orthorhombic Ag2SnBr4 in Fdd2 by ML-r2SCAN+rVV10 shifted to the HSE06 gap => refractive index at 589 nm (along c) 2.40
HfSnF6 in R-3 by ML-r2SCAN shifted to the HSE06 gap => refractive index at 589 nm (along c) 1.64
rhombohedral Zn2GaMoO5 in R3m by ML-r2SCAN+U shifted to the HSE06 gap => refractive index at 589 nm (along c) 2.12
monoclinic Ga2AlSbSe3 in Cm by ML-r2SCAN+rVV10 shifted to the HSE06 gap => refractive index at 589 nm (along c) 3.23
orthorhombic Mn2(PO4)(OH) in Pnnm by ML-r2SCAN+U shifted to the HSE06 gap => refractive index at 589 nm (along c) 1.72
SrU2O7 in I41/amd by ML-r2SCAN shifted to the HSE06 gap => refractive index at 589 nm (along c) 2.06
RbScMgO3 in Cmcm by ML-r2SCAN+rVV10 shifted to the HSE06 gap => refractive index at 589 nm (along c) 1.83
hexagonal BaSrSbAs in P-62m by ML-r2SCAN+rVV10 shifted to the HSE06 gap => refractive index at 589 nm (along c) 4.39
CrUCl6 in R-3 by ML-r2SCAN+rVV10 shifted to the HSE06 gap => refractive index at 589 nm (along c) 2.00
orthorhombic Na2SP in Cmcm by ML-r2SCAN shifted to the HSE06 gap => refractive index at 589 nm (along c) 2.53
monoclinic K8Zr4Te3Se9O48 in Cc by ML-r2SCAN shifted to the HSE06 gap => refractive index at 589 nm (along c) 1.76
triclinic CsGeSeTe2 in P-1 by ML-r2SCAN+rVV10 shifted to the HSE06 gap => refractive index at 589 nm (along c) 3.12